Properties predicted by machine learning for materials that may not exist (not calculations)

1. SrEuAgS<sub>3</sub> (space group Cmcm): ML-r2SCAN+rVV10 energy of the lowest-lying plasmon 13.1 eV
2. LaPd<sub>13</sub> (space group Fm-3c): ML-DFT (r2SCAN) energy of the lowest-lying plasmon 7.9 eV
3. Ta2PdGa3 (space group P63/mmc): ML-DFT (r2SCAN) energy of the lowest-lying plasmon 18.4 eV
4. Sc2TlB3 (space group P-3m1): ML-DFT (r2SCAN) energy of the lowest-lying plasmon 15.8 eV
5. Hf2Al6V4Sn3Ir (space group Cmcm): ML-DFT (r2SCAN) energy of the lowest-lying plasmon 17.7 eV
6. BaNa<sub>2</sub>InCu<sub>10</sub> (space group P4/mmm): ML-DFT (r2SCAN) energy of the lowest-lying plasmon 9.3 eV
7. Ca<sub>2</sub>CuIn<sub>6</sub>Sn<sub>2</sub> (space group P4/mmm): ML-DFT (r2SCAN) energy of the lowest-lying plasmon 11.9 eV
8. LiCoIn<sub>4</sub> (space group I4/mcm): ML-DFT (r2SCAN) energy of the lowest-lying plasmon 12.2 eV
9. AgPtZn2 (space group P4/mmm): ML-DFT (r2SCAN) energy of the lowest-lying plasmon 12.9 eV
10. Sr<sub>2</sub>Pt<sub>4</sub>Sn<sub>3</sub>Sb (space group P-4m2): ML-DFT (r2SCAN) energy of the lowest-lying plasmon 12.5 eV
11. NbMgSb (space group P4/nmm): ML-DFT (r2SCAN) energy of the lowest-lying plasmon 16.8 eV
12. ScPt2Zn4 (space group P42/mnm): ML-DFT (r2SCAN) energy of the lowest-lying plasmon 12.5 eV